Estimates for ideal, clean interfaces

With ML-r2SCAN+rVV10, we obtain for La2BiO2(103) [I4/mmm] with a Ti3AlC2(0001) [P6_3/mmc] overlayer a work of separation of 2.48 J/m².
With ML-r2SCAN+rVV10, we obtain for Rh(100) [Fm-3m] with a ZrGe(001) [Pnma] overlayer a work of separation of 4.18 J/m².
Calculations on Cu2CdSiTe4(001) [I-42m] with a CrB(010) [Cmcm] overlayer with ML-r2SCAN+rVV10 (remark: this method failed a lab check: work of separation) yield a work of separation of 2.24 J/m².
With ML-r2SCAN+rVV10, we obtain for CsAu(100) [Pm-3m] with a ZrSi(010) [Cmcm] overlayer (remark: this method failed a lab check: work of separation) a work of separation of 1.1 J/m².
With ML-r2SCAN+rVV10, we obtain for Co2MnSn(110) [Fm-3m] with a NiAs(10-10) [P6_3/mmc] overlayer a work of separation of 2.28 J/m².
With ML-r2SCAN+rVV10, we obtain for Cu(100) [Fm-3m] with a Ta2Si(101) [I4/mcm] overlayer a work of separation of 3.87 J/m².
Calculations on Os(0001) [P6_3/mmc] with a WSi2(101) [I4/mmm] overlayer with ML-r2SCAN+rVV10 yield a work of separation of 4.58 J/m².
With ML-r2SCAN+rVV10, we obtain for Os(10-11) [P6_3/mmc] with a Pd2Ge(10-10) [P-62m] overlayer a work of separation of 4.19 J/m².
With ML-r2SCAN+rVV10, we obtain for TiW(111) [Fd-3m] [bcc (111)] with a Ta(110) [Im-3m] overlayer a work of separation of 4.61 J/m².
With ML-r2SCAN+rVV10, we obtain for MoP2(010) [Cmc2_1] with a Pd3Te2(021) [Cmcm] overlayer a work of separation of 1.73 J/m².
Calculations on Co2MnSi(111) [Fm-3m] with a CoSi2(111) [Fm-3m] overlayer with ML-r2SCAN+rVV10 yield a work of separation of 6.04 J/m².
With ML-r2SCAN+rVV10, we obtain for Fm-3m Cu(111) on Im-3m Mo(110) a work of separation of 4.15 J/m².
Calculations on ZrTe3(001) [P2_1/m] with a PtGe2(010) [Pnnm] overlayer with ML-r2SCAN+rVV10 yield a work of separation of 0.83 J/m².
With ML-r2SCAN+rVV10, we obtain for Cmcm TiSi2(021) on I4/mmm TiGa3(112) a work of separation of 2.34 J/m².
With ML-r2SCAN+rVV10, we obtain for Mo(110) [Im-3m] with a Mo2C(101) [Pbcn] overlayer a work of separation of 4.77 J/m².
Calculations on Ti3Al(20-21) [P6_3/mmc] with a NbB2(0001) [P6/mmm] overlayer with ML-r2SCAN+rVV10 yield a work of separation of 5.81 J/m².
Calculations on Cmcm Fe3Al2Si4(001) on P4/mmm TaRu(110) with ML-r2SCAN+rVV10 yield a work of separation of 4.42 J/m².
With ML-r2SCAN+rVV10, we obtain for RhF3(0001) [R-3c] with a CoSi2(111) [Fm-3m] overlayer (remark: this method failed a lab check: work of separation) a work of separation of 3.77 J/m².
Calculations on CaCd2Sb2(0001) [P-3m1] with a MgGeP2(001) [I-42d] overlayer with ML-r2SCAN+rVV10 yield a work of separation of 0.91 J/m².
Calculations on Zr3Ge(100) [P4_2/n] with an Ir2Si(100) [Pnma] overlayer with ML-r2SCAN+rVV10 yield a work of separation of 5.21 J/m².
With ML-r2SCAN+rVV10, we obtain for Zr5Te4(110) [I4/m] with a CoAl(110) [Pm-3m] overlayer a work of separation of 1.65 J/m².
Calculations on KO(110) [Cmce] with a RbTmS2(10-11) [R-3m] overlayer with ML-r2SCAN+rVV10 yield a work of separation of 0.62 J/m².
Calculations on Zr3GeO8(001) [I-42m] with a TiGe2(111) [Fddd] overlayer with ML-r2SCAN+rVV10 (remark: this method failed a lab check: work of separation) yield a work of separation of 0.75 J/m².
Calculations on AgCl(100) [Fm-3m] with a Sb2S3(100) [Pnma] overlayer with ML-r2SCAN+rVV10 yield a work of separation of 0.43 J/m².